ML-DFT-r2SCAN gives Ca2ZnSe3 in Pnma a wavenumber of the most intense infrared band of 164 cm-1.
ML-r2SCAN+rVV10 and r2SCAN gives Zn₂Cd₂TeS₃ in C2 a wavenumber of the most intense infrared band of 259 cm-1.
ML-DFT-r2SCAN predicts that Nb₂LaKO₇ in Amm2 has a wavenumber of the most intense infrared band of 207 cm-1.
ML-r2SCAN+U and HSE06 predicts that Sr3Nb2VO9 in P-3m1 has a wavenumber of the most intense infrared band of 472 cm-1.
ML-r2SCAN+rVV10 and r2SCAN gives BaClF in P4/nmm a wavenumber of the most intense infrared band of 193 cm-1.
ML-DFT-r2SCAN gives BeZrN2 in Pna21 a wavenumber of the most intense infrared band of 610 cm-1.
ML-DFT-r2SCAN gives TiCaF₆ in Fm3̄m a wavenumber of the most intense infrared band of 561 cm-1.
ML-DFT-r2SCAN gives Ca₂LiRbO₃ in P4₂/mnm a wavenumber of the most intense infrared band of 362 cm-1.
ML-r2SCAN+rVV10 and r2SCAN predicts that AuLaSrTe₂Se in Cmcm has a wavenumber of the most intense infrared band of 118 cm-1.
ML-DFT-r2SCAN gives Rb₃LiSe₂O₈ in P3̄m1 a wavenumber of the most intense infrared band of 863 cm-1.
ML-DFT-r2SCAN gives K2Sr2Np2SiBi2O15 in Cm a wavenumber of the most intense infrared band of 628 cm-1.
ML-r2SCAN+U and HSE06 gives Mo₃FeSr₂AsO₁₅ in P1̄ a wavenumber of the most intense infrared band of 708 cm-1.
ML-DFT-r2SCAN gives NiBe₄O₅ in C2/m a wavenumber of the most intense infrared band of 658 cm-1.
ML-DFT-r2SCAN gives K3CdH5 in I4/mcm a wavenumber of the most intense infrared band of 675 cm-1.
ML-DFT-r2SCAN gives SrB₅O₇F₃ in Cmc2₁ a wavenumber of the most intense infrared band of 1134 cm-1.
ML-r2SCAN and HSE06 gives CuNdO₃ in P3̄ a wavenumber of the most intense infrared band of 482 cm-1.
ML-r2SCAN+U and HSE06 predicts that WK₂F₇ in C2/c has a wavenumber of the most intense infrared band of 548 cm-1.
ML-PBEsol+U predicts that pyrochlore Pt₂Tm₂O₇ has a wavenumber of the most intense infrared band of 579 cm-1.
ML-r2SCAN+U and HSE06 gives La4Ti2ReO12 in R-3 a wavenumber of the most intense infrared band of 286 cm-1.
ML-r2SCAN+U and HSE06 gives Fe₃Cr₁₂Mn₃MgO₃₄ in R3 a wavenumber of the most intense infrared band of 507 cm-1.
ML-r2SCAN+rVV10 and r2SCAN predicts that Li₅BS₄ in Pmmn has a wavenumber of the most intense infrared band of 608 cm-1.
ML-r2SCAN+rVV10 and PBEsol+U predicts that FeS₄ in C2/c has a wavenumber of the most intense infrared band of 405 cm-1.
ML-r2SCAN+U and HSE06 predicts that Sr₂AsO₄Cl in P2₁/m has a wavenumber of the most intense infrared band of 804 cm-1.
ML-r2SCAN+rVV10 and r2SCAN gives Ba₃AsP in Pnma a wavenumber of the most intense infrared band of 166 cm-1.
ML-r2SCAN+U gives NiBa₄O₆ in R3̄c a wavenumber of the most intense infrared band of 339 cm-1.
ML-r2SCAN+rVV10 and r2SCAN predicts that BaNaSbSe₃ in P2₁/c has a wavenumber of the most intense infrared band of 173 cm-1.
ML-DFT-r2SCAN predicts that Ga₂Mg₂O₅ in P2₁/c has a wavenumber of the most intense infrared band of 456 cm-1.
ML-r2SCAN+rVV10 and r2SCAN predicts that CdZrTe₃Se₂ in P2₁ has a wavenumber of the most intense infrared band of 173 cm-1.
ML-DFT-r2SCAN predicts that Cu2Cd2O5 in C2/c has a wavenumber of the most intense infrared band of 594 cm-1.
ML-r2SCAN+rVV10 and r2SCAN predicts that SbH4Al(CO3)(OH)2 in Pnma has a wavenumber of the most intense infrared band of 2164 cm-1.
ML-DFT-r2SCAN predicts that V₂Ni₂O₇ in C2/c has a wavenumber of the most intense infrared band of 752 cm-1.
ML-r2SCAN+rVV10 and r2SCAN gives Sc₂PrRbTe₄Se₄ in I4̄ a wavenumber of the most intense infrared band of 197 cm-1.